crystal  theory  remark  electron barrier [eV]
amorphous Hf<sub>0.5</sub>Zr<sub>0.5</sub>O<sub>1.45</sub>N<sub>0.36</sub> on a 4H-SiC substrate  ML-r2SCAN with hybrid band edges  a learned potential made the glass; this method failed a lab check  0.05
amorphous Nd2Zr2O7 on GaN  ML-r2SCAN with hybrid band edges  a learned potential made the glass; this method failed a lab check; 4f levels left out  1.54
amorphous Ba<sub>0.1</sub>Be<sub>0.9</sub>O on a MoS<sub>2</sub> monolayer substrate  ML-r2SCAN with hybrid band edges  a learned potential made the glass; this method failed a lab check  3.98
amorphous Hf<sub>0.8</sub>In<sub>0.2</sub>O<sub>1.16</sub>N<sub>0.5</sub> on a WS<sub>2</sub> monolayer substrate  ML-r2SCAN with hybrid band edges  a learned potential made the glass; this method failed a lab check  1.06
amorphous Lu0.9Si0.1O1.55 on GaN  ML-r2SCAN with hybrid band edges  a learned potential made the glass; this method failed a lab check  1.65
amorphous P<sub>0.6</sub>Hf<sub>0.4</sub>O<sub>2.3</sub> on a 4H-SiC substrate  ML-r2SCAN with hybrid band edges  a learned potential made the glass; this method failed a lab check  3.02
amorphous Mg<sub>0.8</sub>Ga<sub>0.2</sub>O<sub>1.1</sub> on a MoS<sub>2</sub> monolayer substrate  ML-r2SCAN with hybrid band edges  a learned potential made the glass; this method failed a lab check  2.48
amorphous Nb1O1.82P0.45 on Si3Ge  ML-r2SCAN with hybrid band edges  a learned potential made the glass; this method failed a lab check  0.70
amorphous Mg<sub>0.7</sub>Hf<sub>0.3</sub>O<sub>1.3</sub> on a SiGe substrate  ML-r2SCAN with hybrid band edges  a learned potential made the glass; this method failed a lab check  2.06
amorphous Nb<sub>0.9</sub>Mg<sub>0.1</sub>O<sub>1.43</sub>N<sub>0.61</sub> on a GaN substrate  ML-r2SCAN with hybrid band edges  a learned potential made the glass; this method failed a lab check  0.21
amorphous Hf<sub>0.9</sub>Sc<sub>0.1</sub>O<sub>1.95</sub> on a 4H-SiC substrate  ML-r2SCAN with hybrid band edges  a learned potential made the glass; this method failed a lab check  0.86
amorphous Hf0.8Zr0.2O1.71N0.19 on GaN  ML-r2SCAN with hybrid band edges  a learned potential made the glass; this method failed a lab check  1.44
amorphous Al<sub>0.6</sub>Zr<sub>0.4</sub>O<sub>1.7</sub> on a Ga<sub>2</sub>AsP substrate  ML-r2SCAN with hybrid band edges  a learned potential made the glass; this method failed a lab check  1.67
amorphous PScO4 on GaN  ML-r2SCAN with hybrid band edges  a learned potential made the glass; this method failed a lab check  3.46
amorphous Ti0.9Si0.1O1.45N0.36 on monolayer WS2  ML-r2SCAN with hybrid band edges  a learned potential made the glass; this method failed a lab check  0.00
amorphous Ti<sub>0.8</sub>La<sub>0.2</sub>O<sub>1.9</sub> on a WS<sub>2</sub> monolayer substrate  ML-r2SCAN with hybrid band edges  a learned potential made the glass; this method failed a lab check  0.67
amorphous Hf<sub>0.7</sub>Y<sub>0.3</sub>O<sub>1.35</sub>N<sub>0.34</sub> on a GaN substrate  ML-r2SCAN with hybrid band edges  a learned potential made the glass; this method failed a lab check  1.34
amorphous Tm<sub>0.6</sub>Hf<sub>0.4</sub>O<sub>1.7</sub> on a 4H-SiC substrate  ML-r2SCAN with hybrid band edges, after melting in r2SCAN  this method failed a lab check; 4f levels left out  0.43
amorphous Ho<sub>2</sub>O<sub>3</sub> on a SiGe substrate  ML-r2SCAN with hybrid band edges  a learned potential made the glass; this method failed a lab check; 4f levels left out  1.87
amorphous La<sub>0.6</sub>Zr<sub>0.4</sub>O<sub>1.24</sub>N<sub>0.31</sub> on a WS<sub>2</sub> monolayer substrate  ML-r2SCAN with hybrid band edges  a learned potential made the glass; this method failed a lab check  2.72
amorphous Hf<sub>0.7</sub>Ta<sub>0.3</sub>O<sub>2.15</sub> on a SiGe<sub>3</sub> substrate  ML-r2SCAN with hybrid band edges  a learned potential made the glass; this method failed a lab check  1.91
amorphous Ga<sub>0.7</sub>Ta<sub>0.3</sub>O<sub>1.8</sub> on a GaSb substrate  ML-r2SCAN with hybrid band edges  a learned potential made the glass; this method failed a lab check  1.11
amorphous Hf<sub>0.2</sub>Ti<sub>0.8</sub>O<sub>2</sub> on an InGaAs<sub>2</sub> substrate  ML-r2SCAN with hybrid band edges  a learned potential made the glass; this method failed a lab check  1.57
amorphous Al<sub>0.8</sub>Ta<sub>0.2</sub>O<sub>1.46</sub>N<sub>0.16</sub> on a 4H-SiC substrate  ML-r2SCAN with hybrid band edges  a learned potential made the glass; this method failed a lab check  0.73